- amorphous P28Sb6Te28S38: ML-r²SCAN+rVV10 (remark: a learned potential made the glass) density 3.74 g/cm³